crystal	space group	system	method	remark	result
tetragonal Ba2PbO4(112)/orthorhombic Ag2GeS3(100) interface	-	-	ML-r2SCAN+rVV10 with HSE06 band edges	-	valence offset (film less substrate) -1.17 eV
BSBr(10-12)	P-3m1, #164	-	ML-r2SCAN+D4	-	surface energy 0.15 J/m2
MgV3As4	P63mc, #186	-	ML-HSE06 hybrid DFT	-	predicted band gap 0.00 eV
CsK4Br5	C2/m, #12	-	ML-r2SCAN+rVV10	-	hole mass 3.5 m_e
ZrNbRu2(150)	Cmmm, #65	-	ML-r2SCAN meta-GGA	-	work function 3.84 eV
V3ON	R-3, #148	-	ML-r2SCAN meta-GGA	-	predicted band gap 0.00 eV
P63/mmc Ta4AlC3(0001) on P42/n Ag4SiO4(101)	-	-	ML-r2SCAN+rVV10	this method failed a lab check	work of separation 3.98 J/m²
YGa3S6	P21/m, #11	for T = 300 K	ML-r2SCAN meta-GGA	-	isotopically pure lattice thermal conductivity 1.57 W/(m K)
a-Te0.38Zn0.27B0.19Bi0.16O1.555	-	-	ML-r2SCAN+rVV10	a learned potential made the glass	formation energy -1.52 eV/atom
Ir2Co4GeSi	P4/mmm, #123	-	ML-r2SCAN meta-GGA	-	shear modulus 84 GPa
Tl2AgPaS4	P2/m	-	ML-r2SCAN+rVV10	-	formation energy -0.99 eV/atom
mercury(II) nitride	P63/mmc, #194	-	ML-HSE06 hybrid DFT	-	predicted band gap 0.00 eV
Sn(100) coating on Ga2O3(100) (β-gallia type)	-	-	ML-r2SCAN+rVV10	this method failed a lab check	work of separation 0.41 J/m²
In0.1875Al0.8125As0.3125Sb0.6875/In0.375Al0.625As0.125Sb0.875 heterojunction on InP(001)	-	-	ML-HSE06+SOC	this method failed a lab check	hole barrier from the first layer into the second -0.31 eV
Ra3Ga3NbSi2O14	P321, #150	for T = 300 K	ML-r2SCAN meta-GGA	-	isotopically pure lattice thermal conductivity 2.59 W/(m K)
GaSb/GaAs1−xPx (x = 0.25) heterojunction on AlP0.75Sb0.25(001)	-	-	ML-HSE06+SOC	this method failed a lab check	hole barrier from the first layer into the second 1.17 eV